Surrogate-model predictions

When a film of P4$_1$32 Nb$_3$Al$_2$C(110) on Fd$\bar{3}$m LaNi$_2$(110) is calculated with ML-predicted r2SCAN+rVV10, the work per unit area to separate the interface into two free surfaces is 3.6 J/m².